Surrogate-model predictions

According to ML-HSE06, a single Sn atom replacing Cd and a vacancy left by a missing Cd atom on neighbouring sites in zinc-blende CdTe (remark: shallow levels aren't counted) has a +2/0 level, VBM-referenced of 0.11 eV.
At the ML-predicted HSE06 level, a single Si vacancy paired with a single Ba atom replacing Si at nearest-neighbour distance in β-Si3N4 (remark: shallow levels aren't counted) shows a thermodynamic -1/-2 level above the valence band of 2.12 eV.
At the ML-estimated HSE06 level, the nearest-neighbour pair of Si at a site normally held by O and a single H interstitial in beta-Ga2O3 in C2/m (remark: shallow levels aren't counted) shows a +1/-1 level, VBM-referenced of 2.94 eV.
According to estimated HSE06, the Be_Al-Hf_Al pair in θ-Al2O3 (remark: shallow levels aren't counted) has a 0/-1 ionization level above the VBM of 6.06 eV.